Values estimated by a neural network for materials that may not exist:

compound & theory & remark & result \\
\hline
ZnO (11-20) on top of AgCl (110) & ML-r2SCAN+rVV10 with HSE06 band edges & - & valence band offset ΔEv (positive if lower in AgCl) -0.63 eV \\
Pnma Ca3SiO(100) on I-42m Zr3GeO8(101) & ML-r2SCAN+rVV10 with HSE06 band edges & - & valence band offset ΔEv (positive if lower in Zr3GeO8) 4.64 eV \\
Fd-3m Gd2Ti2O7(100) on R-3m Sb2Te2Se(0001) & ML-r2SCAN+rVV10 with HSE06 band edges & 4f levels left out & valence band offset ΔEv (positive if lower in Sb2Te2Se) -2.41 eV \\
BaPbO3 (121) on top of CoF2 (100), fit 2 & ML-r2SCAN+rVV10 with HSE06 band edges & - & valence band offset ΔEv (positive if lower in CoF2) 0.45 eV \\